Q: What does ML-r2SCAN with HSE06 band edges give for MoNi₃ on Si(100) (remark: this method failed a lab check)?
A: The electron barrier is 0.55 eV.